Neural-network predictions

Ca<sub>0.5</sub>Pb<sub>0.5</sub>Zr<sub>0.5</sub>Ge<sub>0.5</sub>O<sub>3</sub>/CaSnO<sub>3</sub> heterostructure (substrate: NdScO<sub>3</sub>(001))
functional: an ML model of a dielectric-dependent hybrid + SOC
remark: this method failed a lab check
hole barrier from the first layer into the second: 1.71 eV